Approximate values: calculated results with some random noise added.

For the Ge/Si₀.₂₅Ge₀.₇₅(001) heterojunction with Cl incorporated interstitially at the interface (2D concentration of 1.59×10¹⁴ atoms per cm²) (remark: another sort of site lies lower; the alloy is an ordered stand-in), approximate r²SCAN gives the energy to transfer the dopant from the Si₀.₂₅Ge₀.₇₅ interior to the interface as -0.01 eV.
For the energy to transfer the dopant from the Si₀.₅Ge₀.₅ interior to the interface of an interstitial oxygen impurity at the film-substrate interface of Si₀.₅Ge₀.₅ on Si(110) (2D concentration of 1.19×10¹⁴ atoms per cm²) (remark: the alloy is an ordered stand-in), approximate HSE yields about 0.08 eV.
For In₀.₂₅Ga₀.₇₅As on (001) GaAs with P substitution for As at the interface (2D concentration of 0.78×10¹⁴ atoms per cm²), the energy to transfer the dopant from the GaAs interior to the interface at the approximate r²SCAN level of theory is about 0.0 eV.
Question: For In₀.₂₅Ga₀.₇₅As on (001) GaAs with N substitution for As at the interface (2D concentration of 0.78×10¹⁴ atoms per cm²), what is the energy to transfer the dopant from the In₀.₂₅Ga₀.₇₅As interior to the interface in approximate r²SCAN? Answer: about 0.0 eV.
The approximate HSE result for the energy to transfer the dopant from the AlN interior to the interface of P in place of N at the interface of AlN on GaN(0001) (2.85×10¹⁴ per cm²) is -1.27 eV.
Modelling an interfacial Fe impurity occupying the Al, Ga or In site in the In₀.₅Al₀.₅P-on-In₀.₅Ga₀.₅P(001) heterostructure (2D concentration of 1.55×10¹⁴ atoms per cm²) with approximate r²SCAN, one finds that the energy to transfer the dopant from the In₀.₅Ga₀.₅P interior to the interface is 0.0 eV.
Applied to interstitial Na at the Ge/Si(110) interface (2D concentration of 0.8×10¹⁴ atoms per cm²), approximate r²SCAN gives the interfacial segregation energy (Si bulk reference) as about -0.4 eV.
Our approximate r²SCAN estimate of the interfacial segregation energy (Si bulk reference) for an interfacial Bi_Ge or Bi_Si defect in the Si₀.₅Ge₀.₅/Si(110) heterostructure (2D concentration of 1.19×10¹⁴ atoms per cm²) (remark: the alloy is an ordered stand-in) is -0.03 eV.
The approximate r²SCAN energy to transfer the dopant from the Si₀.₅Ge₀.₅ interior to the interface for Al substituting for Ge or Si at the interface between Si₀.₅Ge₀.₅ and the Ge(001) substrate (2D concentration of 1.55×10¹⁴ atoms per cm²) (remark: the alloy is an ordered stand-in) is about -0.2 eV.
Entry for an interstitial hydrogen impurity at the film-substrate interface of Si₀.₇₅Ge₀.₂₅ on Si(001) (2D concentration of 1.69×10¹⁴ atoms per cm²) (remark: the alloy is an ordered stand-in): approximate HSE interfacial segregation energy (Si bulk reference) = 0.02 eV.
With exchange and correlation described by approximate r²SCAN, the energy to transfer the dopant from the Al₀.₂₅Ga₀.₇₅As interior to the interface for Al₀.₂₅Ga₀.₇₅As on (001) GaAs with N substitution for As at the interface (2D concentration of 0.78×10¹⁴ atoms per cm²) is about 0.0 eV.
Going by approximate r²SCAN, the interfacial segregation energy (Ge bulk reference) for Zn substituting for Ge or Si at the interface between Si₀.₅Ge₀.₅ and the Ge(001) substrate (2D concentration of 0.78×10¹⁴ atoms per cm²) (remark: the alloy is an ordered stand-in) should be about 0.09 eV.
In this work, the energy to transfer the dopant from the In₀.₂₅Ga₀.₇₅N interior to the interface for H_i at the In₀.₂₅Ga₀.₇₅N/GaN(0001) heterointerface (2D concentration of 0.95×10¹⁴ atoms per cm²) at the approximate r²SCAN level is about -0.1 eV.
Approximate HSE energy to transfer the dopant from the GaN interior to the interface for Sn in place of Ga or In at the interface of In0.25Ga0.75N on GaN(0001) (2.85×10¹⁴ per cm²): about -0.3 eV.
Approximate HSE puts the energy to transfer the dopant from the In₀.₅Ga₀.₅P interior to the interface for H_i at the In₀.₅Ga₀.₅P/GaAs(001) heterointerface (2D concentration of 1.56×10¹⁴ atoms per cm²) at 0.1 eV.
Using approximate HSE, we find that the interfacial segregation energy (Si bulk reference) for O as an interstitial at the interface of Si0.5Ge0.5 on Si(110) (1.19×10¹⁴ per cm²) (remark: the alloy is an ordered stand-in) is about -0.15 eV.
